Estimates, from a fitted model

# ML-estimated fundamental gap [eV]; ML-estimated formation enthalpy [eV/at.]
RbAgZrS3 = 1.82, -1.37
Tl6HgCuSe5 = 0.84, -0.32
Si0.99TePb0.01 = 0.92, -0.15
As2Te2S = 0.89, -0.10
ZnCd2P2O8 = 4.55, -2.19
CsPdCl3 = 2.19, -1.38
K2SiP0.75As1.25 = 1.61, -0.56
BaZnSnSe4 = 2.28, -1.13